AlAs1−xPx (x = 0.5)/AlAs1−xPx (x = 0.3125) interface, strained to GaAs (110) by ML-HSE06+SOC (remark: this method failed a lab check) → electron barrier from the first layer into the second 0.05 eV
Si1−xGex (x = 0.96875)/Ge1−xSnx (x = 0.09375) interface, strained to InP (110) by ML-HSE06+SOC (remark: this method failed a lab check) → electron barrier from the first layer into the second -0.03 eV
Cd0.25Mg0.75S0.0625Se0.9375/In0.375Al0.625As0.5625P0.4375 interface, strained to GaAs (001) by ML-HSE06+SOC (remark: this method failed a lab check) → electron barrier from the first layer into the second 0.19 eV
Ge/In0.5625Ga0.4375As0.125P0.875 interface, strained to GaAs0.8125Sb0.1875 (110) by ML-HSE06+SOC (remark: this method failed a lab check) → electron barrier from the first layer into the second 0.23 eV